Cd(0001) on La-ended La2SiO5(010) (X1 oxyorthosilicate structure) / ML-r2SCAN+rVV10 (remark: this method failed a lab check) / separation work: 0.59 J/m²
SiO$_2$ with a Sr$_3$Nb overlayer / ML-r²SCAN (remark: a learned potential made the glass) / work of adhesion W$_{ad}$ for rigid separation: 2.99 J/m²
Ti(0001)/MnP-type NiSi(011) stack / ML-r2SCAN+rVV10 (remark: this method failed a lab check) / separation work: 4.30 J/m²
a-Ge$_{72}$Si$_{14}$Se$_{14}$ / ML-r2SCAN+rVV10 (remark: a learned potential made the glass) / Young's modulus E: 74 GPa
AuGaO$_5$Si in Cm, No. 8 / an ML model of an optimally tuned hybrid with spin-orbit coupling / predicted E$_{gap}$: 4.39 eV
cubic ZnSe(110) covered by cubic SnTe(100) / ML-r2SCAN+rVV10 (remark: this method failed a lab check) / ideal work of separation (W$_{sep}$): 0.32 J/m²
amorphous Sc40Sb36Al18Y6 oxide / ML-r²SCAN (remark: a learned potential made the glass) / formation energy per atom: -2.81 eV atom⁻¹
Ac$_{0.8}$Ca$_{0.2}$O$_{1.2}$N$_{0.13}$ on a GaN substrate / ML-r2SCAN with hybrid band edges (remark: a learned potential made the glass; this method failed a lab check) / conduction-edge offset (Ac$_{0.8}$Ca$_{0.2}$O$_{1.2}$N$_{0.13}$ minus GaN): 0.82 eV
NbTe$_6$Ti$_2$ in C2/m, No. 12 / ML-r²SCAN / room-temperature resistivity: 119 μΩ·cm
NaLaO2 in P21/c, interstitial H / ML-r2SCAN with HSE06 band edges (remark: further charges may be stable) / (0/+) defect level above the top of the valence band: 3.31 eV
a-SiO$_2$-MgO-Ta$_2$O$_5$ (43.3 mol% MgO and 3.1 mol% Ta$_2$O$_5$, balance SiO$_2$) / ML-r²SCAN (remark: a learned potential made the glass) / formation energy per atom: -2.92 eV atom⁻¹
InN$_2$Ta(10$\bar{1}$2) surface in P3m1, No. 156 / ML-r²SCAN / surface energy: 0.71 J/m²
amorphous As16Se30Te54 / ML-r2SCAN with HSE06's shift (remark: a learned potential made the glass; this method failed a lab check) / predicted E$_{Tauc}$: 0.73 eV
monoclinic CaGa$_4$O$_7$(100)/tetragonal CuGaTe$_2$(110) heterojunction / ML-r2SCAN+rVV10 with HSE06 band edges / ΔE$_v$ (CaGa$_4$O$_7$ relative to CuGaTe$_2$): -2.76 eV
fcc Ni(100) covered by rhombohedral Bi$_4$Se$_3$(0001) / ML-r2SCAN+rVV10 (remark: this method failed a lab check) / ideal work of separation (W$_{sep}$): 2.18 J/m²
rhombohedral BaGeF$_6$(11$\bar{2}$0)/GaCl(001) (Cmcm) heterojunction / ML-r2SCAN+rVV10 with HSE06 band edges / ΔE$_v$ (BaGeF$_6$ relative to GaCl): -5.38 eV
Ca$_3$Cd$_4$MgO$_8$ in Pna2$_1$, No. 33, P$_{O}$ defect / ML-HSE06 (remark: further charges may be stable) / acceptor ionization energy (−/0): 2.11 eV
a-Te$_{46}$S$_{27}$Si$_{15}$Sb$_{12}$ / ML-r2SCAN+rVV10 (remark: a learned potential made the glass) / Young's modulus E: 16.4 GPa
a-S$_{73}$Sb$_{27}$ / an ML model of a learned potential / ρ: 3.50 g cm⁻³
K$_2$NiP$_2$Rh(0 1 0) surface in Cmc2$_1$, No. 36 / ML-r²SCAN / electron work function: 1.51 eV
NiO$_6$RaSrW(1 1 0) surface in F$\bar{4}$3m, No. 216 / ML-r²SCAN / ionization potential: 5.54 eV
a-In$_2$O$_3$-WO$_3$-SnO$_2$-ZnO (29.9 mol% WO$_3$, 20.4 mol% SnO$_2$ and 13.6 mol% ZnO, balance In$_2$O$_3$) / ML-r2SCAN+rVV10 (remark: a learned potential made the glass) / formation energy per atom: -1.90 eV atom⁻¹
Be$_2$CaGe$_2$ in P$\bar{3}$m1, No. 164 / ML-HSE06 / predicted E$_{gap}$: 0.00 eV
ZnSnSbAs in Cc, Pr on Zn's site, in the growth that favours it most / ML-r2SCAN+rVV10 with HSE06 band edges (remark: further charges may be stable) / formation energy ΔE$_f$ with the Fermi level at the center of the bandgap: 2.42 eV
amorphous Hf0.7Si0.3O2 on AlGaAs2 / ML-r2SCAN with hybrid band edges (remark: a learned potential made the glass; this method failed a lab check) / conduction-edge offset (Hf$_{0.7}$Si$_{0.3}$O$_2$ minus AlGaAs$_2$): 1.66 eV
Bi$_3$Ga$_4$GeLi(3 2 1) surface in P$\bar{4}$3m, No. 215 / ML-r2SCAN+rVV10 / surface energy: 0.65 J/m²
Au$_9$Ba$_3$In$_4$Mg$_2$ in Imm2, No. 44 / ML-r²SCAN / ΔH$_f$: -0.61 eV atom⁻¹
Cs$_2$Cu$_2$Sb$_2$Se$_5$ in P$\bar{1}$, No. 2 / ML-r2SCAN+rVV10 / G-modulus: 10.3 GPa
AuP in Imma / ML-r²SCAN / ΔH$_f$: -0.10 eV atom⁻¹
In(101)/orthorhombic perovskite-type YAlO$_3$(001) stack / ML-r2SCAN+rVV10 with HSE06 band edges / electron injection barrier: 3.24 eV
Lu$_{0.6}$B$_{0.4}$O$_{1.5}$ on a 4H-SiC substrate / ML-r2SCAN with hybrid band edges (remark: a learned potential made the glass; this method failed a lab check) / conduction-edge offset (Lu$_{0.6}$B$_{0.4}$O$_{1.5}$ minus 4H-SiC): 1.09 eV
InMgScZr(0 0 1) surface in Pmmm, No. 47 / ML-RPBE / DFT-RPBE OH adsorption energy: -2.00 eV